Machine-learning estimates, not calculations

When La replacing a Ga atom next to substitutional Sr on the Ga sublattice in α-GaN is calculated with surrogate HSE06, the energy lowering upon pairing, La_Ga(0) + Sr_Ga(0) → La_Ga–Sr_Ga(0) is 0.23 eV.

We ran ML-estimated HSE06 on Si on O's site next to interstitial Cu in α-Al2O3 and found that its binding energy for Si_O(+3) + Cu_i(+2) → Si_O–Cu_i(+5) is -0.7 eV.

When Cl on O's site next to Re on Zr's site in monoclinic ZrO2 is calculated with estimated HSE06, the pair binding energy (Cl_O(+1) + Re_Zr(+2) → Cl_O–Re_Zr(+3)) is -0.23 eV.

When the K_i defect as a nearest neighbour of an interstitial Li atom in baddeleyite-type HfO2 is calculated with ML-HSE06, the binding energy (positive if they attract) (Fermi level at mid-gap) is -0.08 eV.

We ran ML-HSE06 on a complex of Zr on the O sublattice and the Hf monovacancy at nearest-neighbour separation in HfZrO4 (Pc) (an ordered alloy) and found that its binding energy in the neutral charge state is 11.85 eV.

When the Au_Si-Cl_Si complex in silicon is calculated with ML-predicted HSE06, the fixed-charge binding energy (q = -1) is 2.29 eV.